Learned estimates of DFT results for materials that may not exist.

We ran ML-r2SCAN with HSE06 band edges on the Pr_Mg defect in Mg₃ZnO₄ (#215) (under the most favorable growth conditions for the defect) (remark: further charges may be stable) and found that its formation energy with Fermi level in mid gap is 0.50 eV.
When a film of TaP (103) (I4₁md) on ZnS (110) (F4̄3m) is calculated with ML-r2SCAN+rVV10 (remark: this method failed a lab check), the work of separation is 0.64 J/m².
We ran ML-r²SCAN on YMnFe₇Si₂Ge₆ (#71) and found that its formation energy is -0.20 eV/atom.
We ran ML-PBE0 on strontium gallium tantalate (#87) and found that its estimated band gap is 6.66 eV.
When TlBa₂LaTi₄O₁₂ (#38) is calculated with ML-r²SCAN, the estimated band gap is 1.93 eV.
We ran ML-r²SCAN on CsSbS₂ (#14) and found that its electronic permittivity is 5.24.
We ran ML-r²SCAN on NbIr₃/N-terminated diamond (001) and found that its interface energy is 4.11 J/m².
We ran ML-r2SCAN+U on HfFe₄B₉ClO₁₉ (#5) (calculated at 300 K) and found that its isotopically pure lattice thermal conductivity is 6.2 W/(m K).
When a (1 2 1) slab of ScHfAl (#74) is calculated with ML-r²SCAN, the work function is 3.74 eV.
When Pd₅In₃/Si (111), with segregated Be is calculated with ML-r²SCAN, the interface energy is 0.34 J/m².
When MgNb₈ (#139) is calculated with ML-r²SCAN, the shear modulus is 31.1 GPa.
We ran ML-HSE06 + SOC on the In₀.₁₈₇₅Al₀.₀₆₂₅Ga₀.₇₅As/Al₀.₅Ga₀.₅As heterojunction grown on GaAs(001) (remark: this method failed a lab check) and found that its electron barrier from the first layer into the second is 0.50 eV.
When crystalline Nb3Zr on amorphous HfO2 with 2 O/nm² between them is calculated with ML-r²SCAN (remark: a learned potential made the glass), the unrelaxed work of separation is 3.11 J/m².
We ran ML-r2SCAN+rVV10 with HSE06 band edges on the In_Cd defect in CdZnSe₂ (#115) (remark: further charges may be stable) and found that its transition level above valence band (+1/0) is 1.83 eV.
We ran ML-r²SCAN on the amorphous SiO₂/HfO₂ interface modified by an oxide layer of 75 at.% Ti and 25 at.% Nd on a cation basis (remark: a learned potential made the glass; this method failed a lab check; the HfO2 is largely crystalline) and found that its threshold shift is -0.186 V.
When HfTaTe₄ (#164) is calculated with ML-r2SCAN+D4, the shear modulus is 21.3 GPa.
We ran ML-r²SCAN on the (101) surface of Ba2AcZr3AsO8 (P4mm) and found that its ionization potential is 3.63 eV.
We ran ML-r2SCAN+rVV10 with HSE06 band edges on Cr (110)/1L HfSe₂ (remark: this method failed a lab check) and found that its electron barrier is 0.30 eV.
We ran ML-r2SCAN+rVV10 on a learned potential's paths on indium diffusing interstitially in In₄Sb₃As (#215) (path: the easiest) and found that its migration barrier is 0.70 eV.
We ran ML-r²SCAN on a (0 0 1) slab of LiZnIrO₄ (#95) and found that its surface energy is 1.16 J/m2.
We ran ML-HSE06 on TlBiSi₂O₆ (#15) and found that its estimated band gap is 4.30 eV.
When the β-Al₀.₇₅Ga₁.₂₅O₃/β-Al₁.₅Ga₀.₅O₃ heterojunction grown on β-Al₀.₂₅Ga₁.₇₅O₃(010) is calculated with an ML model of a dielectric-dependent hybrid + SOC (remark: this method failed a lab check), the hole barrier from the first layer into the second is 0.15 eV.
When a (1 0 1) slab of Sc₃S₄ (#139) is calculated with ML-r²SCAN, the work function is 3.96 eV.
We ran ML-HSE06 + SOC on the GaAs₀.₁₂₅P₀.₈₇₅/In₀.₆₈₇₅Ga₀.₃₁₂₅As heterojunction grown on GaAs(001) (remark: this method failed a lab check) and found that its hole barrier from the first layer into the second is -0.48 eV.